Estimated by a model fitted to DFT

HfO2 (P21/c), Sc migration by the interstitial mechanism, monoclinic, charge +1 by ML-HSE06 hybrid DFT → migration barrier 2.48 eV
sapphire (aluminum(III) oxide), Mn–La complex (Mn_Al–La_Al) by estimated HSE06 hybrid DFT → Eb (positive = bound) for (La_Al–Mn_Al)× from La_Al× + Mn_Al× 0.43 eV
4H-carborundum (P63mc), F–Cu complex (F_C–Cu_Si) by ML-HSE06 hybrid DFT (remark: shallow levels aren't counted) → transition level ε(0/−) measured from the VBM 1.96 eV
CuAu-I ordered InGaAs2, O–Ge complex (O_As–Ge_In), alloy in an ordered configuration by estimated HSE06 hybrid DFT → Eb (positive = bound) for (Ge_In–O_As)•• from Ge_In• + O_As• -0.25 eV
alpha-germanium, Te–In complex (Te_Ge–In_Ge) by ML-HSE06 hybrid DFT → Eb (positive = bound) for (In_Ge–Te_Ge)• from In_Ge′ + Te_Ge•• 0.89 eV
β-gallium sesquioxide, migration of the W interstitial, +3 charge state by estimated HSE06 hybrid DFT → migration barrier 1.5 eV
monoclinic zirconium(IV) oxide (P21/c), O–Zn complex (O_i–Zn_Zr) by ML-HSE06 hybrid DFT (remark: shallow levels aren't counted) → transition level ε(0/2−) measured from the VBM 1.71 eV
zinc blende aluminium arsenide, O–vacancy pair moving on the As sublattice, +2 charge state by estimated r2SCAN meta-GGA → migration barrier 2.6 eV
wurtzite gallium mononitride, migration of the Cr interstitial, +2 charge state by surrogate r2SCAN meta-GGA → migration barrier 1.52 eV
rhombohedral perovskite lanthanum aluminium oxide, Sr–As complex (Sr_La–As_Al) by ML-HSE06 hybrid DFT → Eb (positive = bound) for (As_Al–Sr_La)• from As_Al•• + Sr_La′ 0.36 eV
beta-trisilicon tetranitride, Ca–C complex (Ca_Si–C_Si) by ML-HSE06 hybrid DFT (remark: shallow levels aren't counted) → transition level ε(+/0) measured from the VBM 0.64 eV
monoclinic hafnium zirconate (HfZrO4) (Pc), La–Be complex (La_Hf–Be_Hf), alloy in an ordered configuration by ML-predicted HSE06 hybrid DFT → Eb (positive = bound) for (Be_Hf–La_Hf)′′′ from Be_Hf′′ + La_Hf′ 0.22 eV
wurtzite AlN (P63mc), As on N's site next to S on N's site by estimated HSE06 hybrid DFT → Eb (positive = bound) for (As_N–S_N)••• from As_N•• + S_N• -0.57 eV
SrTiO3 (I4/mcm), Ni migration by the interstitial mechanism, tetragonal, charge 0 by ML-HSE06 hybrid DFT → migration barrier 1.2 eV
zinc blende SiGe, Sb–H complex (Sb_Si–H_Si), alloy in an ordered configuration by ML-estimated HSE06 hybrid DFT → Eb (positive = bound) for neutral pair from neutral constituents 1.7 eV
CaF2 (Fm-3m), interstitial C next to interstitial O by ML-HSE06 hybrid DFT → Eb (positive = bound) for (C_i–O_i)•• from C_i•• + O_i× 1.93 eV
rock salt magnesium monoxide, Zn–S complex (Zn_Mg–S_O) by estimated HSE06 hybrid DFT → Eb (positive = bound) for (S_O–Zn_Mg)′ from S_O× + Zn_Mg′ 0.71 eV
monoclinic indium gallium zinc oxide (InGaZnO4) (P2/m), vacancy–Fe complex (v_Zn–Fe_Zn), alloy in an ordered configuration by surrogate HSE06 hybrid DFT (remark: shallow levels aren't counted) → transition level ε(2+/0) measured from the VBM 0.82 eV
orthorhombic yttrium(III) fluoride, migration of the W interstitial, +6 charge state by surrogate r2SCAN meta-GGA → migration barrier 2.66 eV
B4 zinc monoxide, Cu–Ag complex (Cu_Zn–Ag_Zn) by ML-predicted HSE06 hybrid DFT (remark: shallow levels aren't counted) → transition level ε(+/0) measured from the VBM 0.27 eV
cubic Sc2O3 (Ia-3), Nb on Sc's site next to Ti on Sc's site by estimated HSE06 hybrid DFT → Eb (positive = bound) for (Nb_Sc–Ti_Sc)• from Nb_Sc• + Ti_Sc× 0.22 eV
rutile titanium(IV) oxide, migration of the Ag interstitial, +3 charge state by ML-predicted r2SCAN meta-GGA → migration barrier 0.69 eV
alpha-quartz silicon(IV) oxide (P3221), Mg–Lu complex (Mg_Si–Lu_Si) by ML-HSE06 hybrid DFT → Eb (positive = bound) for (Lu_Si–Mg_Si)′′ from Lu_Si′ + Mg_Si′ 0.08 eV
ZB indium monophosphide, Li–vacancy complex (Li_i–v_P) by ML-HSE06 hybrid DFT → Eb (positive = bound) for (v_P–Li_i)•• from v_P• + Li_i• 0.06 eV
sinoite (disilicon dinitride oxide), Cr–Li complex (Cr_i–Li_Si) by ML-HSE06 hybrid DFT (remark: shallow levels aren't counted) → transition level ε(0/−) measured from the VBM 2.2 eV
h-boron nitride, Mo–Hf complex (Mo_B–Hf_B) by ML-HSE06 hybrid DFT → Eb (positive = bound) for neutral pair from neutral constituents 1.72 eV
2H-WS2 (P63/mmc), Ti on W's site next to interstitial H by surrogate HSE06 hybrid DFT → Eb (positive = bound) for neutral pair from neutral constituents 1.79 eV
zinc blende ZnSe, Sc–vacancy pair moving on the Zn sublattice, -1 charge state by surrogate HSE06 hybrid DFT → migration barrier 1.51 eV
cubic gallium monophosphide, P–Hf complex (P_i–Hf_Ga) by ML-predicted HSE06 hybrid DFT (remark: shallow levels aren't counted) → transition level ε(2+/+) measured from the VBM 0.45 eV
diamond-cubic carbon, Mg–vacancy pair moving on the C sublattice, -1 charge state by ML-predicted HSE06 hybrid DFT → migration barrier 8.03 eV
cubic red copper oxide (Cu2O) (Pn-3m), Si–Al complex (Si_O–Al_Cu) by ML-estimated HSE06 hybrid DFT → Eb (positive = bound) for (Al_Cu–Si_O)× from Al_Cu× + Si_O× 0.16 eV
ZB gallium monoarsenide, K–Si complex (K_i–Si_As) by surrogate HSE06 hybrid DFT → Eb (positive = bound) for (Si_As–K_i)× from Si_As′ + K_i• 0.39 eV